a-Zn0.9Ge0.1O1.1 on top of GaN by ML-r2SCAN with hybrid band edges (remark: a learned potential made the glass; this method failed a lab check) -> conduction-band offset ΔE_c (barrier for electrons) -0.42 eV
amorphous Ba0.7Al0.3O1.15 on SiGe by ML-r2SCAN with hybrid band edges (remark: a learned potential made the glass; this method failed a lab check) -> conduction-band offset ΔE_c (barrier for electrons) 1.76 eV